{"compound": "Si0.5Ge0.5/Ge on Si0.75Ge0.25(001)", "method": "ML-HSE06 + SOC", "predicted band gap of Si₀.₅Ge₀.₅ [eV]": 0.9}
{"compound": "MgSe0.6875Te0.3125/MgS0.375Te0.625 on CdTe(110)", "method": "ML-HSE06 + SOC", "predicted band gap of MgSe₀.₆₈₇₅Te₀.₃₁₂₅ [eV]": 1.9}
{"compound": "InP/In0.1875Ga0.8125As0.625P0.375 on In0.1875Ga0.8125As(001)", "method": "ML-HSE06 + SOC", "predicted band gap of InP [eV]": 1.4}
{"compound": "GaAs/AlAsSb (68.75% Sb) heterostructure, strained to GaAs (110)", "method": "ML-HSE06 + SOC", "predicted band gap of GaAs [eV]": 1.3}
{"compound": "SiGe (84.375% Ge)/Ge heterostructure, strained to Si (001)", "method": "ML-HSE06 + SOC", "predicted band gap of Si₀.₁₅₆₂₅Ge₀.₈₄₃₇₅ [eV]": 0.6}
{"compound": "In₀.₁₂₅Ga₀.₈₇₅As₀.₅₆₂₅P₀.₄₃₇₅/Al₀.₂₅Ga₀.₇₅As₀.₅₆₂₅Sb₀.₄₃₇₅ heterostructure, strained to In₀.₈₁₂₅Ga₀.₁₈₇₅P (110)", "method": "ML-HSE06 + SOC", "predicted band gap of In₀.₁₂₅Ga₀.₈₇₅As₀.₅₆₂₅P₀.₄₃₇₅ [eV]": 1.0}
{"compound": "HgCdS (50% Hg)/In₀.₄₃₇₅Al₀.₀₆₂₅Ga₀.₅As heterostructure, strained to GaAs (110)", "method": "ML-HSE06 + SOC", "predicted band gap of Hg₀.₅Cd₀.₅S [eV]": 1.1}
{"compound": "InP/Zn₀.₄₃₇₅Cd₀.₅₆₂₅S₀.₆₈₇₅Te₀.₃₁₂₅ heterostructure, strained to InAs (001)", "method": "ML-HSE06 + SOC", "predicted band gap of InP [eV]": 1.0}